Estimates, from a fitted model

# ML-estimated fundamental gap [eV]; ML-estimated enthalpy of formation [eV per atom]; ML-estimated volume per atom [Å^3]; ML-estimated characteristic Debye temperature [K]; ML-estimated compression modulus [GPa]
Pd0.97Co0.03O, 0.90 -0.64 11.8 325 180
Rb3Zr2AsSe11, 1.63 -1.0 29 172 21
Ba6Al2SnSe11, 2.17 -1.8 30 194 35
Cs2PbI4.7Cl1.3, 1.74 -1.2 43 100 11
Li0.34Rb0.66AsSe2, 1.67 -0.66 29 160 17
TaCu3O4, 1.88 -1.6 12.3 276 110
Ba5Al1.92Ga0.08Se8, 2.93 -2.0 30 200 38
Br2IRbSn, 1.85 -1.2 39 128 15